According to ML-r2SCAN, Ta2Nb5Ba (Pbam) has a quasi-static Q_LSPR (−ε_1/ε_2) at 633 nm of 0.21.
At the ML-r2SCAN level, Ra2PbWO6 (C2/m) shows an electronic dipole polarizability of 23.2 Å³ per formula unit.
At the ML-HSE06+SOC level, the interface of Hg0.125Zn0.375Mg0.5S0.4375Se0.5625 with AlAsP (P fraction 0.625) on a (001) InP substrate shows a predicted band gap of Hg0.125Zn0.375Mg0.5S0.4375Se0.5625 of 2.38 eV.
According to ML-r2SCAN, B2SeS2 (I41md) (at 300 K) has a four-phonon percentage of the total scattering rate of heat-carrying phonons of 3.24.
At the ML-r2SCAN level, Ba2ZrSnO6 (Fm-3m) shows a predicted hydrostatic deformation potential of the lowest direct gap (dE/d ln V) of -10.87 eV.
According to ML-r2SCAN+U shifted to the HSE06 gap, K2Co(TeO3)2 (C2/m) has an α_direct at λ = 589 nm of 0.0 per μm.
At the ML-r2SCAN level, U2TiMnAl4Ga4 (Pm-3) shows a B of 87 GPa.
According to ML-r2SCAN+rVV10, Y2CuS (P63/mmc) has a formation energy with SOC of -1.20 eV/atom.